# Values estimated by a neural network for materials that may not exist (not simulated directly)

compound  space group  case  functional  remark  result
RbBiO2 (rubidium bismuth oxide)  C2/c  (010)-oriented surface  ML-RPBE  -  RPBE Ead(CO) -0.34 eV
a-Fe-B-Co (27 at.% B and 20 at.% Co, balance Fe)  -  -  ML-r2SCAN  a learned potential made the glass  density ρ 7.46 g/cm^3
tetragonal ThOS(001) covered by hexagonal Cr2AlC(0001)  -  -  ML-r²SCAN+rVV10 with HSE06 band edges  this method failed a lab check  barrier height ΦBn -0.25 eV
Al2 Co1 Cu2 Pd1 Ti2  P-4m2  -  ML-r2SCAN  -  modulus of rigidity 66 GPa
intermetallic Zr6RuRh2  P-62m  -  ML-r2SCAN  -  modulus of rigidity 29.9 GPa
Sc3S (scandium sulfide)  Cmcm  (130)-oriented surface  ML-r2SCAN  -  electron work function 3.31 eV
Ga5 P3 Sb4  P1  -  ML-r2SCAN  -  formation energy per atom -0.26 eV atom⁻¹
Sr2In5Ga5O17 (strontium indium gallium oxide)  Pmm2  -  ML-HSE06  -  electronic dielectric constant 3.65
H3 Ni13 Pt6 Yb2(111) surface  P4/mmm  -  ML-r2SCAN  -  electron work function 4.41 eV
non-crystalline Te-Bi-O (cation ratio Te:Bi = 73:27)  -  -  ML-r2SCAN  a learned potential made the glass  static relative permittivity 24.2
Br2 Cl4 Sn3  Fdd2  -  ML-r²SCAN+rVV10  -  K0 15.9 GPa
Rb3Al2InTe6 (rubidium aluminum indium telluride)  P-1  -  ML-r²SCAN+rVV10  without LO-TO splitting  top zone-centre optical mode 354 cm⁻¹
intermetallic TaNiRuIr  Pmmm  -  ML-r2SCAN  -  average linear thermal expansion coefficient at room temperature 7.1 10⁻⁶/K
tetragonal ThOS(001)/tetragonal CuGaS2(101) heterostructure  -  -  ML-r²SCAN+rVV10 with HSE06 band edges  -  barrier height for holes going from the film to the substrate -1.07 eV
Ca2 F2 O4 S1  C2/c  -  ML-r2SCAN  -  electronic dielectric constant 2.48
CuTi2SbO6  R3  interstitial H  ML-r²SCAN with HSE06 band edges  further charges may be stable  (+/0) CTL above the VBM 1.42 eV